Estimates for ideal, clean interfaces

Fd-3m YPt2(110) on Pnma CaTiO3(100)
functional: surrogate r2SCAN+rVV10
remark: this method failed a lab check: work of separation
ideal work of separation: 1.9 J/m2

tetragonal Cu$_2$ZnSiTe$_4$ (001) on top of orthorhombic SrSnO$_3$ (010)
functional: surrogate r2SCAN+rVV10
ideal work of separation: 0.9 J/m2

orthorhombic Nb$_3$B$_4$ (001) on top of cubic MgAg (100)
functional: surrogate r2SCAN+rVV10
ideal work of separation: 3.5 J/m2

body-centered cubic Li (110) on top of tetragonal SrNb$_4$O$_6$ (001)
functional: surrogate r2SCAN+rVV10
ideal work of separation: 1.7 J/m2

K (110) on Ga-terminated Ti$_2$GaC (0001)
functional: surrogate r2SCAN+rVV10
remark: this method has passed no lab check, and failed one on pairs that react
ideal work of separation: 0.9 J/m2

I-42d CdSnAs2(110) on Pnma ScAlO3(100)
functional: surrogate r2SCAN+rVV10
ideal work of separation: 0.6 J/m2

tetragonal TiAl$_3$ (112) on top of monoclinic AlNbO$_4$ (20-1)
functional: surrogate r2SCAN+rVV10
remark: this method failed a lab check: work of separation
ideal work of separation: 0.8 J/m2

hexagonal TaB$_2$ (10-12) on top of cubic Fe$_4$N (100)
functional: surrogate r2SCAN+rVV10
ideal work of separation: 5.4 J/m2

trigonal CaMg$_2$N$_2$ (0001) on top of hexagonal MoTe$_2$ (0001)
functional: surrogate r2SCAN+rVV10
ideal work of separation: 0.6 J/m2

cubic Rb$_2$O (111) on top of rhombohedral AgScO$_2$ (0001)
functional: surrogate r2SCAN+rVV10
ideal work of separation: 1.7 J/m2

Os (0001) on Li$_2$CO$_3$ (001)
functional: surrogate r2SCAN+rVV10
remark: this method failed a lab check: a work of adhesion's change between two substrates
ideal work of separation: 0.5 J/m2

cubic TbHg (110) on top of monoclinic Ni$_3$Sn$_4$ (001)
functional: surrogate r2SCAN+rVV10
ideal work of separation: 2.1 J/m2

CuAu (101) on corundum-type Al$_2$O$_3$ (01−12)
functional: surrogate r2SCAN+rVV10
remark: this method failed a lab check: a work of adhesion's change between two substrates
ideal work of separation: 0.9 J/m2

Na(110) on TiB(101) (FeB structure)
functional: surrogate r2SCAN+rVV10
remark: this method has passed no lab check, and failed one on pairs that react
ideal work of separation: 1.3 J/m2

cubic GaP (111)B on top of rhombohedral KYS$_2$ (0001)
functional: surrogate r2SCAN+rVV10
ideal work of separation: 0.7 J/m2

cubic SrF$_2$ (111) on top of scheelite-type CaWO$_4$ (001)
functional: surrogate r2SCAN+rVV10
ideal work of separation: 0.8 J/m2

P63/mmc Be(10-10) on P4/mbm Hf3Si2(100)
functional: surrogate r2SCAN+rVV10
ideal work of separation: 3.7 J/m2

hexagonal Mg (0001) on top of Fe2P-type Pd$_2$Si (10-10)
functional: surrogate r2SCAN+rVV10
ideal work of separation: 2.5 J/m2

hexagonal Cr$_2$AlC (0001) on top of trigonal HfSe$_2$ (0001)
functional: surrogate r2SCAN+rVV10
remark: this method failed a lab check: work of separation
ideal work of separation: 1.6 J/m2

I4/mmm NbGa3(001) on Pnma NiGe(001)
functional: surrogate r2SCAN+rVV10
ideal work of separation: 2.5 J/m2

Fm-3m Rb2S(110) on Pnma LaCrO3(100)
functional: surrogate r2SCAN+rVV10
ideal work of separation: 0.9 J/m2

oP$_{10}$-CrB$_4$ (100) on top of tetragonal Si$_3$Ge (210) [diamond structure (310)]
functional: surrogate r2SCAN+rVV10
remark: this method failed a lab check: work of separation
ideal work of separation: 3.7 J/m2

β-Co (111) on top of cubic ZrRh$_3$ (100)
functional: surrogate r2SCAN+rVV10
ideal work of separation: 4.3 J/m2

I41/amd Mo2N(100) on P4/mmm NbIr(110)
functional: surrogate r2SCAN+rVV10
ideal work of separation: 4.6 J/m2

tetragonal Ta$_2$Si (101) on top of hexagonal Tm (0001)
functional: surrogate r2SCAN+rVV10
ideal work of separation: 3.4 J/m2

I4/mmm TiH2(101) on Fm-3m TiC(100)
functional: surrogate r2SCAN+rVV10
ideal work of separation: 2.2 J/m2

P4/mmm FePt(101) on Fd-3m TiW(100) [bcc (100)]
functional: surrogate r2SCAN+rVV10
ideal work of separation: 4.4 J/m2

Pm-3m ZrRh3(110) on Fm-3m Rh(100)
functional: surrogate r2SCAN+rVV10
ideal work of separation: 4.9 J/m2

P213 CoSi(100) on I-43m Ca4Al6O13(100)
functional: surrogate r2SCAN+rVV10
remark: this method failed a lab check: work of separation
ideal work of separation: 1 J/m2

Ba (110) on LiNbO$_3$ (11−20)
functional: surrogate r2SCAN+rVV10
remark: this method failed a lab check: a work of adhesion's change between two substrates
ideal work of separation: 1.5 J/m2

P6/mmm CoSn(10-10) on Pnma Ru4Si3(001)
functional: surrogate r2SCAN+rVV10
ideal work of separation: 4.3 J/m2

CuZn (110) on YPO$_4$ (100)
functional: surrogate r2SCAN+rVV10
remark: this method failed a lab check: a work of adhesion's change between two substrates
ideal work of separation: 0.6 J/m2